These calculated values have been blurred a little, so none is exact

crystal; case; method; remark; (+/0) donor level above the valence band [eV]
hexagonal GaN; pair made of a Zn-on-Ga substitution and a vacancy on the Ga sublattice (Zn_Ga–V_Ga); approximate hybrid DFT (HSE06); "Zn_Ga–v_Ga(+1) can rearrange into a lower defect; the host may rearrange around Zn_Ga–v_Ga(+1); Zn_Ga–v_Ga(0) can rearrange into a lower defect; the host may rearrange around Zn_Ga–v_Ga(0); Zn_Ga–v_Ga can rearrange into a lower defect"; 1.4